Estimated by a model fitted to DFT

[surrogate HSE06] hexagonal La2O3, Ca_La–V_La: binding energy for Fermi energy at mid-gap (> 0 is attractive) = -0.31 eV
[ML-predicted HSE06] cubic BAs, Ca_B–Si_As (remark: shallow levels aren't counted): (+/0) defect level above the top of the valence band = 0.14 eV
[ML-HSE06] o-HfO2 (space group Pca2_1), Be_Hf–C_O (remark: shallow levels aren't counted): (4+/2+) defect level above the top of the valence band = 2.73 eV
[ML-HSE06] diamond cubic Si (space group Fd-3m), F on Si's site next to Pt on Si's site (remark: shallow levels aren't counted): (2+/+) defect level above the top of the valence band = 0.26 eV
[ML-estimated HSE06] 4H-SiC (space group P6_3mc), Al_Si–Al_Si: binding energy for neutral pair from neutral constituents (> 0 is attractive) = 0.23 eV
[surrogate HSE06] monoclinic ZrO2, Ru_i migration, net charge 0: migration barrier = 2.55 eV
[estimated HSE06] wurtzite AlN (space group P6_3mc), Ga_Al–Be_i (remark: shallow levels aren't counted): (2+/0) defect level below the bottom of the conduction band = 1.81 eV
[ML-HSE06] corundum (Al2O3), C_O–O_i: binding energy for (C_O–O_i) (q = +4) from C_O (q = +4) + O_i (q = 0) (> 0 is attractive) = 3.9 eV
[surrogate HSE06] hexagonal GaN, Mn_Ga–Fe_i (remark: shallow levels aren't counted): (+/0) defect level above the top of the valence band = 1.36 eV
[ML-estimated HSE06] cubic In2O3, Ca_In–Mo_In (remark: shallow levels aren't counted): (2+/+) defect level above the top of the valence band = 2.02 eV
[ML-estimated HSE06] zinc-blende GaAs, Sc_Ga–Cl_i: binding energy for Fermi energy at mid-gap (> 0 is attractive) = 0.4 eV
[surrogate HSE06] 2H-WSe2 (space group P6_3/mmc), Ti_W–Na_i (remark: shallow levels aren't counted): (0/−) defect level above the top of the valence band = 0.3 eV
[estimated HSE06] beta-Si3N4 (space group P63/m), Si on N's site next to Y on Si's site (remark: shallow levels aren't counted): (4+/3+) defect level above the top of the valence band = 0.61 eV
[ML-r²SCAN] ordered ferroelectric Hf0.5Zr0.5O2, Te_i migration, doubly positive: migration barrier = 1.46 eV
[estimated HSE06] β-Ga2O3 (space group C2/m), Ca on Ga's site next to interstitial Na: binding energy for (Ca_Ga–Na_i) (q = 0) from Ca_Ga (q = -1) + Na_i (q = +1) (> 0 is attractive) = 0.58 eV
[ML-HSE06] alpha-quartz SiO2 (space group P3221), interstitial Cu next to interstitial K: binding energy for Fermi energy at the valence band edge (> 0 is attractive) = -1.35 eV
[ML-HSE06] B4 ZnO, C_Zn–Li_Zn: binding energy for (C_Zn–Li_Zn) (q = +1) from C_Zn (q = +2) + Li_Zn (q = -1) (> 0 is attractive) = 1.33 eV
[ML-predicted HSE06] 2H-WS2 (space group P63/mmc), C on S's site next to C on S's site: binding energy for Fermi energy at the conduction band edge (> 0 is attractive) = 0.02 eV
[ML-estimated HSE06] sinoite (Si2N2O), C_Si–H_i: binding energy for neutral pair from neutral constituents (> 0 is attractive) = 1.66 eV
[ML-HSE06] C (space group Fd-3m), Sb on C's site next to interstitial vanadium (V, which isn't a vacancy) (remark: shallow levels aren't counted): (2+/+) defect level above the top of the valence band = 2.19 eV
[estimated HSE06] cubic BN, La_B–S_N: binding energy for (La_B–S_N) (q = +1) from La_B (q = 0) + S_N (q = +1) (> 0 is attractive) = -0.16 eV
[ML-estimated HSE06] InGaZnO4 (space group P2/m), Li_Zn–P_O, an ordered alloy: binding energy for (Li_Zn–P_O) (q = 0) from Li_Zn (q = -1) + P_O (q = +1) (> 0 is attractive) = 0.73 eV
[ML-HSE06] argutite (GeO2), Co_i–Ge_i: binding energy for Fermi energy at the conduction band edge (> 0 is attractive) = 1.49 eV
[ML-predicted HSE06] rock-salt MgO, La_Mg–Be_i: binding energy for (La_Mg–Be_i) (q = +3) from La_Mg (q = +1) + Be_i (q = +2) (> 0 is attractive) = -0.88 eV
[ML-estimated HSE06] tetragonal rutile SnO2, W_Sn–Cu_i: binding energy for (W_Sn–Cu_i) (q = +1) from W_Sn (q = 0) + Cu_i (q = +1) (> 0 is attractive) = 0.55 eV
[ML-HSE06] bixbyite Y2O3, B_i migration, singly positive: migration barrier = 1.49 eV
[ML-HSE06] Ge-I, Zn_Ge–Co_i: binding energy for Fermi energy at the conduction band edge (> 0 is attractive) = 0.77 eV